Learned estimates of DFT results (not simulated directly).

Q: What does ML-r²SCAN give for the (10-1) surface of Sr5AgO6 in C2/m (from the bulk band edges)?
A: The ionization energy is 3.65 eV.